Learned estimates of DFT results for real and hypothetical materials (not first-principles results).

[ML-HSE06 + spin-orbit coupling] In0.1875Al0.125Ga0.6875As0.75P0.25/In0.125Ga0.875As0.875P0.125 (substrate: Ge(110)) (remark: this method failed a lab check): hole barrier from the first layer into the second layer = -0.12 eV